Provenance: each value below was estimated by a machine-learned model emulating the named method, and none was calculated or measured. Some random noise has been added.

The estimated r2SCAN functional places the energy of segregation (dopant at the optimal interface site minus dopant in the semiconductor) for amorphous Nb0.9Ti0.1O2.45 on SiGe(001) with the Hf interstitial at the interface (remark: an idealized interface; a learned potential made the glass) at about -5.9 eV.
Estimated HSE06 predicts the association energy (energy released on pairing, with all species neutral) for the nearest-neighbour pair of Mo on the Si sublattice and one O atom in place of a host Si atom in Si to be 2.28 eV.
This section concerns the interface between Cu(111) and TeO2(101) (paratellurite structure) containing 3.5 F atoms per square nanometre (remark: this method failed a lab check: a work of adhesion's change between two substrates), whose film-substrate work of separation (including relaxation, with the impurity remaining on the surface where it is more stable) in estimated r2SCAN+rVV10 is 0.4 J/m2.
With estimated HSE06, the total neutral-cluster binding energy for the C2B2V cluster in Ge is 0.43 eV.
